## Pt(001) on SnO2(100) (rutile structure)
ML-r2SCAN+rVV10 with HSE06 band edges results
electron barrier: 0.15 eV

## MnZn12 intermetallic [Im-3], V_Mn (q = 0), Mn-rich
ML-r2SCAN results
defect formation energy: 1.03 eV